Machine-learning estimates, not calculations

When substitutional Li on the Ga site directly beside Mn at an interstitial site in wurtzite GaN (space group P63mc) is calculated with estimated HSE06, the binding energy of the neutral pair is 5.58 eV. When a V_S vacancy beside F substituting for S in 2H-WS2 (space group P63/mmc) is calculated with ML-estimated HSE06 (remark: shallow levels aren't counted), the transition level above valence band (+1/0) is 0.5 eV. We ran surrogate HSE06 on the nearest-neighbour pair of B on the Ga sublattice and Cl substituting for O in β-Ga2O3 (remark: shallow levels aren't counted) and found that its (+2/+1) level measured from the valence band maximum is 0.13 eV. We ran surrogate r2SCAN on mobile interstitial P, q = +1 in ZnSe (space group F-43m) (zinc-blende) and found that its diffusion barrier is 0.73 eV. When the first-neighbour pair formed by substitutional N on the O site and a vacancy on the Si sublattice in quartz (SiO2) (space group P3221) is calculated with ML-estimated HSE06, the binding energy in the neutral charge state is 3.3 eV. We ran ML-predicted HSE06 on the nearest-neighbour configuration of one H atom in an interstitial position and the P_Si substitutional defect in diamond cubic Si (space group Fd-3m) and found that its binding energy of the +2 complex is -0.48 eV. When Ta(i) in charge state +1 in 4H-SiC is calculated with estimated HSE06, the long-range migration barrier is 2.24 eV. When the Si_O-Y_Al complex in α-Al2O3 is calculated with ML-HSE06 (remark: shallow levels aren't counted), the transition level above valence band (+4/+2) is 2.5 eV. When diffusing Ca interstitials [+2] in crystalline InGaZnO4, with Ga and Zn ordered in rows is calculated with ML-predicted r2SCAN, the activation energy for migration is 1.1 eV. When Y at a site normally held by Ga and substitutional Mg on the Ga site on neighbouring sites in zinc-blende GaAs is calculated with surrogate HSE06, the binding energy for E_F pinned at mid-gap is -0.01 eV. When Si on the C sublattice paired with substitutional Se on the C site at nearest-neighbour distance in diamond is calculated with ML-predicted HSE06, the fixed-charge binding energy for Se_C(+2) + Si_C(0) → Se_C–Si_C(+2) is -0.85 eV. We ran ML-estimated HSE06 on a single O vacancy next to the Mn interstitial in polar orthorhombic HfO2 and found that its fixed-charge binding energy (q = +5) is -0.48 eV. We ran ML-predicted HSE06 on an extra Co atom between lattice sites and Ta on the La sublattice side by side in rhombohedral LaAlO3 (space group R-3c) and found that its binding energy (positive if they attract) (between neutral defects) is 1.1 eV. We ran surrogate HSE06 on an interstitial H atom directly beside the W-on-Be substitution in wurtzite BeO (remark: shallow levels aren't counted) and found that its energy of the +3/+2 transition below the conduction band bottom is 6.56 eV. We ran estimated HSE06 on a nearest-neighbor pair of a Mn atom occupying an Al site and a C atom occupying a N site in wurtzite AlN and found that its stabilization energy of the pair in C_N(0) + Mn_Al(+1) → C_N–Mn_Al(+1) is 1.68 eV. We ran ML-HSE06 on Zr_int in the +4 charge state in GaP (space group F-43m) (zinc-blende) and found that its rate-limiting migration barrier is 2.36 eV. When N on O's site next to interstitial Cr in bixbyite In2O3 is calculated with ML-predicted HSE06 (remark: shallow levels aren't counted), the thermodynamic +2/+1 level above the valence band is 1.78 eV. We ran ML-predicted HSE06 on the In_W substitutional defect and one N atom in an interstitial position side by side in bulk 2H-WSe2 and found that its binding energy (positive if they attract) (In_W(-1) + N_i(+1) → In_W–N_i(0)) is 1.42 eV. We ran estimated HSE06 on the nearest-neighbour configuration of Na at an interstitial site and substitutional S on the O site in Hf0.5Zr0.5O2 in hafnia's polar orthorhombic form, with Hf and Zr in alternate (001) planes (remark: shallow levels aren't counted) and found that its +1/-1 thermodynamic level (from VBM) is 5.16 eV. We ran ML-predicted HSE06 on the In monovacancy immediately neighbouring La occupying one In site in zinc-blende InP and found that its binding energy of the neutral pair is 0.54 eV. When the Al_Ti-Be_i pair in rutile TiO2 (space group P42/mnm) is calculated with ML-HSE06, the binding energy of the neutral pair is 3.31 eV. We ran ML-predicted HSE06 on Sn migration by the vacancy mechanism in ZnTe (space group F-43m) (zinc-blende, on Zn's site, paired with a vacancy of Zn, charge 0) and found that its diffusion barrier is 1.54 eV. We ran estimated HSE06 on Pt_i in the 0 charge state in fluorite CaF2 and found that its migration barrier is 1.01 eV. We ran estimated HSE06 on N occupying one Si site adjacent to Cl occupying one N site in orthorhombic Si2N2O and found that its binding energy for Cl_N(0) + N_Si(-3) → Cl_N–N_Si(-3) is 3.49 eV. When the 1NN complex of a single Ge atom replacing Zn with S at a site normally held by O in wurtzite ZnO (space group P63mc) is calculated with ML-predicted HSE06 (remark: shallow levels aren't counted), the transition level above valence band (+2/+1) is 2.24 eV. We ran ML-estimated HSE06 on a vacancy left by a missing Ti atom paired with a single As atom replacing Sr at nearest-neighbour distance in antiferrodistortive SrTiO3 (remark: shallow levels aren't counted) and found that its -3/-5 level, VBM-referenced is 3.04 eV. When a complex of substitutional beryllium on the silicon sublattice and a vacancy on the nitrogen site in beta-Si3N4 is calculated with ML-predicted HSE06 (remark: shallow levels aren't counted), the +2/+1 charge-state transition energy above the VBM is 0.01 eV. When N atom at an interstitial site carrying total charge +1 in zinc-blende GaSb is calculated with ML-estimated r2SCAN, the migration barrier is 0.8 eV. When I migration by the vacancy mechanism in CdTe (space group F-43m) (zinc-blende, on Te's site, paired with a vacancy of Te, charge -1) is calculated with ML-r2SCAN, the migration barrier is 1.84 eV. When interstitial C next to interstitial Cr in zinc-blende ZnS is calculated with ML-predicted HSE06, the pair binding energy at total charge +1 is 1.18 eV. We ran estimated HSE06 on a nearest-neighbor pair of calcium on the cerium site and arsenic replacing a cerium atom in ceria (CeO2) (space group Fm-3m) and found that its pair binding energy for a Fermi level at mid-gap is 0.62 eV. When a nearest-neighbor pair of substitutional Ti on the Mo sublattice and an Al atom occupying a Mo site in bulk 2H-MoS2 is calculated with ML-estimated HSE06, the pair binding energy at total charge -3 is -0.38 eV.